Estimates, from a fitted model

Columns: ML-estimated Debye θ [K]; ML-estimated bulk modulus K [gigapascals]; ML-estimated formation enthalpy [eV atom⁻¹]; ML-estimated total thermal conductivity [W/mK]; ML-estimated melting temperature T_m [K]
RbZnCd3Ge3As7, 226, 47.6, -0.21, 1.38, 1035
Nb1.88AlCN0.12, 568, 181, -0.58, 27.8, 2320
CoICl3, 150, 15.2, -0.64, 1.09, 480
Co7P4, 488, 199, -0.54, 4.19, 1461
Zr2S0.6Fe0.4, 335, 127, -0.8, 6.6, 1858
NaAgAl2GeS6, 269, 35.4, -1.0, 0.74, 1082
Ba2Ca2Ni(SeO)2, 248, 54, -2.3, 1.60, 1611
VZn2, 389, 124, -0.10, 16.3, 1353
RbRe2O6, 333, 158, -1.8, 7.1, 1499
Mg0.7Ti0.3Pd1.25Sb, 247, 97, -0.67, 2.61, 1268
TaRuGe, 278, 220, -0.46, 5.0, 1938
Co0.84Ti0.16, 444, 184, -0.17, 29.0, 1539
CaCuGa2, 330, 65, -0.40, 36.9, 1018
Zr4Ti2O, 288, 123, -0.9, 7.6, 1674
ErCu6Ge6, 346, 111, -0.20, 22.2, 1077
LaPtAl4Ge2, 357, 98, -0.69, 15.9, 1543
Er0.25Ho0.75, 186, 41.3, -0.09, 9.3, 1636
Rh2GeIr, 290, 259, -0.35, 12.7, 1668
TlCr0.25Ni1.75Se2, 179, 47.7, -0.33, 5.9, 1043
Li2Hf2V2O, 328, 121, -0.8, 4.93, 1603
CsErCl3, 170, 23.9, -2.3, 7.5, 1034
Fe2.64GeTeNb, 301, 87, -0.26, 6.8, 1513
NdAlTe4Zn (space group I-4), 193, 33.8, -1.0, 0.90, 1296
YAgGe, 336, 93, -0.70, 2.44, 1752